These calculated values have been blurred a little, so none is exact.

With approximate DFT-HSE06, the Eb (neutral defects, positive if bound) for a defect pair of a boron substitutional on silicon and a nitrogen substitutional on oxygen in hafnon (hafnium silicate) is about 1.75 eV.
Density functional theory with approximate DFT-r2SCAN puts the Eb ((Mg(Ga)–H(i))^{2-} formed from Mg(Ga)^{-} + H(i)^{-}, positive if bound) for a defect pair of a magnesium substitutional on gallium and hydrogen in an interstitial position in GaP (gallium phosphide) at about 0.08 eV.
The approximate DFT-r2SCAN data give the E(solute at interface) − E(solute in bulk AlN) for P in place of N at the interface of AlN on GaN(0001) (0.71×10¹⁴ per cm²) as about -1.40 eV.
With approximate PBE0, the Eb ((F(O)–Sc(Mg))^{+} formed from F(O)^{+} + Sc(Mg)^{0}, positive if bound) for a defect pair of a fluorine substitutional on oxygen and a scandium substitutional on magnesium in MgO (magnesium oxide) is about -0.06 eV.
In the case of Ti migration by the interstitial mechanism in La2O3 (P-3m1, hexagonal, charge +2, unpaired electrons: 2) (remark: The lowest form's or the saddle's largest moves, in the smaller cell and then in HSE06, add up to over 0.8 Å, so HSE06's value is less sure), the migration barrier within the (0 0 1) plane from approximate DFT-HSE06 is about 1.2 eV.
With exchange and correlation described by approximate r2SCAN+rVV10, the work of separation per unit area for a PdCoO2(01-12) [R-3m]/KO(110) [Cmce] junction (remark: this method failed a lab check: work of separation) is 1.30 J/m².
